Machine-learning estimates, not calculations

Crystal & Symmetry & System & Method & Result \\
\hline
TiN & Fm-3m & Se_N–V_N pair, rock-salt & estimated r2SCAN & migration barrier 3.68 eV \\
GeO2 & P42/mnm & migration of interstitial arsenic, rutile, charge +1 & ML-HSE06 & activation energy for migration 0.92 eV \\
ZnO & - & Ga atom at an interstitial site with charge +1, wurtzite & surrogate HSE06 & kinetic barrier to long-range diffusion 0.75 eV \\
BN & P63/mmc & K migration by the interstitial mechanism, hexagonal, charge +1 & ML-HSE06 & long-range migration barrier 0.3 eV \\
YOF & R-3m & As interstitial in the +1 charge state, rhombohedral & estimated r2SCAN & kinetic barrier to long-range diffusion 1.49 eV \\
4H-SiC & - & Fe interstitial [+1] & ML-estimated r2SCAN & migration barrier 2.23 eV \\
CdTe & F-43m & S migration by the vacancy mechanism, zinc-blende, on Te's site, paired with a vacancy of Te, charge +2 & ML-estimated r2SCAN & migration barrier 1.14 eV \\
YF3 & Pnma & Pt atom at an interstitial site carrying total charge +2, orthorhombic & ML-estimated r2SCAN & activation energy for migration 1.86 eV \\
monoclinic ZrO2 & - & Cr in interstitial configuration, q = +2 & ML-r2SCAN & migration barrier 2.61 eV \\
HfZrO4 & - & Cu on interstitial sites in charge state 0, ordered ferroelectric & estimated HSE06 & energy barrier for diffusion (excluding formation) 1.26 eV \\
ZnSe & - & Ta(i), q = +1, zinc-blende & ML-predicted r2SCAN & activation energy for migration 1.21 eV \\
HfO2 & Pca21 & +1 state of W_int, polar orthorhombic & surrogate HSE06 & migration barrier 2.72 eV \\
TiO2 & I41/amd & Ga interstitial with charge +1, anatase & estimated HSE06 & kinetic barrier to long-range diffusion 0.97 eV \\
Si2N2O & Cmc21 & S(i)^+2, orthorhombic & surrogate r2SCAN & migration enthalpy 0.99 eV \\
HfSiO4 & I41/amd & diffusing Fe interstitials carrying total charge +4, zircon-type & ML-r2SCAN & migration barrier 0.88 eV \\
CoSi2 & - & Ca substituting Co and migrating via a Co vacancy, fluorite-type & estimated r2SCAN & rate-limiting migration barrier 2.79 eV \\